orthorhombic MnHoLiO<sub>3</sub> [Cmcm]
functional: ML-r²SCAN+U
remark: 4f levels left out
estimated bandgap energy: 2.20 eV

K2Rb2TiSiF12 [Pc]
functional: ML-rev-vdW-DF2
estimated bandgap energy: 4.28 eV

amorphous Te-Hf-Zn-O (cation ratio Te:Hf:Zn = 68:20:12)
functional: ML-r²SCAN with HSE06's shift
remark: a learned potential made the glass; this method failed a lab check
estimated band gap energy by the Tauc method: 3.74 eV

hexagonal BiCl<sub>3</sub>O<sub>12</sub> [P6<sub>3</sub>/m]
functional: ML-r²SCAN
G: 12.3 GPa

PbHf0.5Ti0.5O3/SrSnO3 on SrSnO3(001)
functional: an ML model of a dielectric-dependent hybrid with spin–orbit coupling
remark: this method failed a lab check
CBO (SrSnO<sub>3</sub> − PbHf<sub>0.5</sub>Ti<sub>0.5</sub>O<sub>3</sub>): -0.42 eV

rhombohedral LuCsO<sub>2</sub> [R-3m], O<sub>i</sub>
functional: ML-HSE
remark: further charges may be stable
(+/0) charge transition level above the VBM: 0.64 eV

tetragonal Sn<sub>3</sub>Zn<sub>2</sub>Rb<sub>2</sub>Cs<sub>4</sub>Te<sub>12</sub> [I-42m]
functional: ML-r²SCAN
ε<sub>∞</sub>: 6.51

BeZn/a-Al<sub>2</sub>O<sub>3</sub> interface
functional: ML-r²SCAN
remark: a learned potential made the glass; this method failed a lab check
effective work function (EWF): 3.69 eV